Machine-learned estimates follow: all values approximate what the named method would give, and none is a calculation or measurement. Some random noise has been added.

This section concerns Pt3Sn(111) deposited over N at an areal density of 3.0 nm^-2 on V-terminated VB2(0001) (remark: not checked against measurements), whose film-substrate work of separation (including relaxation, with the impurity remaining on the surface where it is more stable) in ML-estimated DFT-r2SCAN is 2.8 J/m2.
At the ML-estimated DFT-r2SCAN level, the interfacial work of separation for the interface between Pd(001) and rutile-structured TiO2(110) containing C at a coverage of 0.73 ML (remark: not checked against measurements) is about 0.5 J/m2.
The ML-estimated DFT-HSE06 value of the association energy (positive means attraction) for neutral defects for the W_i-Ti_i associate in ceria (cerium dioxide) is 0.5 eV.
The value we adopt for the ML-estimated DFT-r2SCAN segregation energy (dopant energy at the best interface site minus that inside the semiconductor) of an extra H atom between lattice sites at the Ge(111) face beneath a layer of ZrSi (FeB type) (remark: an idealized interface) is -0.9 eV.
Method: ML-estimated r²SCAN+rVV10; property: relaxed separation work (lower of the values for leaving the impurity on the film or on the substrate); structure: the Mo(110)/TiO2-terminated SrTiO3(001) interface after the addition of O at a coverage of 0.56 ML (remark: this method failed a lab check: a work of adhesion's change between two substrates); value: 1.2 J/m2.
Q: What is the ML-estimated DFT-HSE06 pair binding energy (neutral pair from neutral constituents, isolated defects minus complex) for interstitial Cl next to interstitial Na in zinc-blende ZnSe (F-43m)? A: about 2.7 eV.
For Al3Sc(111) on HfSi(210) with Zr at 13.2 atoms per nm² between them (remark: not checked against measurements), we find the ML-estimated DFT-r2SCAN separation energy per unit area (after relaxation, impurity kept on the side that minimizes the energy) to be 2.64 J/m2.
At the ML-estimated DFT-r2SCAN level, the relaxed adhesion energy (work per area to split the interface, minimized over which surface keeps the impurity) for an interface holding 3.6e14 H atoms per square centimetre between Co(0001) and LaScO3(100) (remark: not checked against measurements) is about 1.17 J/m2.
If you need the binding energy (positive if they attract) (between neutral defects) for Mo on Si's site next to interstitial Na in diamond cubic Si (Fd-3m), ML-estimated DFT-HSE06 gives 1.46 eV.
Density functional theory with ML-estimated DFT-HSE06 puts the binding energy of the complex (neutral defects, positive means attraction) for Cl at the P position complexed with La at the Ga position (ClP–LaGa) in zincblende gallium phosphide at 1.2 eV.
With the ML-estimated DFT-HSE06 functional, the vacancy-dopant cluster binding energy (amount by which the neutral cluster lies below all its isolated neutral parts) for the B3MgV complex in Si works out to 3.6 eV.
Within ML-estimated r²SCAN+rVV10, the relaxed adhesion energy (work per area to split the interface, minimized over which surface keeps the impurity) for the Nb(110)/Si-terminated La2SiO5(010) interface after the addition of 8.9e14 Al atoms per square centimetre (remark: this method failed a lab check: a work of adhesion's change between two substrates) comes to 1.3 J/m2.
In this work, the solute segregation energy (energy with the dopant at its preferred interface site less that with it in the semiconductor) for the Ga-on-Si substitution at the interface of Si(001) with an overlayer of a-Sc0.9Hf0.1O1.55 (remark: an idealized interface; a learned potential made the glass) at the ML-estimated DFT-r2SCAN level is 0.2 eV.
For a single O interstitial at the interface of SiGe(110) with an overlayer of ZrSi2 (C49) (remark: an idealized interface), the segregation energy (energy change on moving the dopant from inside the semiconductor to its most stable interface site) at the ML-estimated DFT-r2SCAN level of theory is -1.6 eV.
